Estimated by a model fitted to DFT

According to estimated r2SCAN+rVV10, Zn(0001) on AlN(11−20) (wurtzite structure) (remark: this method failed its lab check) has a work of separation of 1.3 J/m².
According to estimated r2SCAN+rVV10, Pm-3m Ba3SnO(110) on F-43m YNiSb(110) (remark: this method failed a lab check: work of separation) has a work of separation of 1 J/m².